{"compound": "TlRb2SbO3", "space_group": "P213", "system": "antisite Tl on the Sb sublattice", "method": "ML-r2SCAN with HSE06 band edges", "remark": "further charges may be stable", "transition level above valence band (0/-1) [eV]": 1.09}
{"compound": "AlGa4Sr5", "space_group": "P4/mmm", "method": "ML-r2SCAN", "estimated band gap [eV]": 0.00}
{"compound": "melt-quenched amorphous Ge19P27As54", "method": "ML-r2SCAN+rVV10", "remark": "a learned potential made the glass", "formation energy [eV/atom]": 0.08}
{"compound": "Bi(0001) deposited on zinc blende-structured BN(110)", "method": "ML-r2SCAN+rVV10", "remark": "this method failed a lab check", "work of separation [J/m²]": 0.28}
{"compound": "CsKNiC4N4", "space_group": "C2/c", "method": "ML-r2SCAN", "shear modulus [GPa]": 5.4}
{"compound": "LiCu2Ni", "space_group": "I4/mmm", "method": "ML-r2SCAN", "plasma energy in r2SCAN [eV]": 5.76}
{"compound": "melt-quenched amorphous Si87Ti8N5 (ρ = 2.417 g/cm³)", "method": "ML-r2SCAN", "remark": "a learned potential made the glass", "static dielectric constant": 18.6}
{"compound": "Al2BeSiN4", "space_group": "Pmn21", "system": "temperature: 300", "method": "ML-r2SCAN", "mean lattice thermal conductivity with one isotope of each element at 300 K by the Boltzmann equation in r2SCAN [W/(m K)]": 106}
{"compound": "Ni6ReMg2H9", "space_group": "P-31m", "system": "(10-11) face", "method": "ML-r2SCAN", "work function [eV]": 4.28}
{"compound": "Ni8ZrHf3O16", "space_group": "P4322", "method": "ML-r2SCAN", "mean lattice thermal conductivity with one isotope of each element at 300 K by the Boltzmann equation in r2SCAN [W/(m K)]": 9.5}
{"compound": "amorphous Ge39Ga11Se37Te13", "method": "ML-r2SCAN+rVV10", "remark": "a learned potential made the glass", "formation energy [eV/atom]": -0.17}
{"compound": "amorphous Au82Zr18", "method": "ML-r2SCAN", "remark": "a learned potential made the glass", "formation energy [eV/atom]": -0.36}
{"compound": "Ga4MnZnSe8", "space_group": "P-4", "method": "ML-r2SCAN", "electron effective mass [m_e]": 0.247}
{"compound": "LaRh(010) [Cmcm]/LaTaO4(001) [P21/c] interface, coincidence cell 2", "method": "ML-r2SCAN+rVV10", "remark": "this method failed a lab check", "work of separation [J/m²]": 1.41}
{"compound": "ScLa3O6", "space_group": "R-3", "method": "ML-r2SCAN, averaged at 300 K, over all directions", "mean hole mass [mₑ]": 4.9}
{"compound": "Zr2Ni/Cd2SeTe(001) Schottky contact", "method": "ML-r2SCAN with HSE06 band edges", "remark": "this method failed a lab check", "electron barrier [eV]": -0.05}
{"compound": "Li3GeBTeO8", "space_group": "Pna21", "method": "ML-r2SCAN", "hole mass [m_e]": 9.5}
{"compound": "melt-quenched amorphous 73.9La2O3-17.4TiO2-8.7ZrO2 (mol%)", "method": "ML-r2SCAN+rVV10", "remark": "a learned potential made the glass", "formation energy [eV/atom]": -3.68}
{"compound": "FeNi3(110) [Pm-3m] contact on HfSe3(001) [P21/m]", "method": "ML-r2SCAN+rVV10 with HSE06 band edges", "remark": "this method failed a lab check", "electron barrier [eV]": 0.09}
{"compound": "ZrPbCa2O6", "space_group": "P-1", "system": "at 300 K", "method": "ML-r2SCAN+U", "isotopically pure lattice thermal conductivity [W/(m K)]": 3.7}
{"compound": "Ta3N5(001) [Cmcm] deposited on CuSbS2(001) [Pnma]", "method": "ML-r2SCAN+rVV10 with HSE06 band edges", "valence offset (film less substrate) [eV]": -0.30}
{"compound": "CoPdF6", "space_group": "R-3", "system": "(0001) face, from the bulk band edges", "method": "ML-r2SCAN", "ionization potential [eV]": 9.10}
{"compound": "WGa3N5", "space_group": "Cmc21", "method": "ML-HSE06", "electronic permittivity": 5.96}
{"compound": "ZnCd2Se2S", "space_group": "Cmc21", "method": "ML-DD-RSH-CAM with spin-orbit coupling", "estimated band gap [eV]": 2.50}